Machine-learning estimates, not calculations

When a defect pair of N replacing O and Y replacing In in monoclinic InGaZnO4 in P2/m, monoclinic (alloy with ordered site occupancy) is calculated with surrogate HSE06, the binding energy (positive means attraction) for N_O^•••• + Y_In^× ⇌ (N_O-Y_In)^•••• is -0.29 eV. We ran ML-HSE06 on Be on Al's site next to interstitial Co in wurtzite AlN in P63mc and found that its binding energy (positive means attraction) for Be_Al′ + Co_i^× ⇌ (Be_Al-Co_i)′ is 0.58 eV. We ran ML-HSE06 on a defect pair of N replacing O and Sn replacing Cu in cubic Cu2O in Pn-3m, cubic and found that its binding energy (positive means attraction) for Fermi energy at the conduction band edge is 0.4 eV. We ran ML-estimated HSE06 on a defect pair of Mg replacing Ga and Co in an interstitial position in zincblende GaAs and found that its binding energy (positive means attraction) for neutral defects is 1.82 eV. We ran ML-predicted HSE06 on a defect pair of Ti replacing C and Be in an interstitial position in 4H-SiC in P6_3mc, hexagonal and found that its binding energy (positive means attraction) for Fermi energy at mid-gap is 1.06 eV. When a defect pair of Be replacing Sr and C replacing O in antiferrodistortive SrTiO3 is calculated with ML-HSE06, the binding energy (positive means attraction) for Fermi energy at mid-gap is 1.64 eV. We ran ML-predicted HSE06 on a defect pair of Nb replacing Hf and P replacing O in m-HfO2 and found that its binding energy (positive means attraction) for neutral defects is 2.35 eV. We ran ML-HSE06 on a defect pair of Te replacing N and a native N interstitial in wurtzite GaN in P6_3mc, hexagonal and found that its binding energy (positive means attraction) for Te_N^• + N_i^• ⇌ (Te_N-N_i)^•• is -1.15 eV.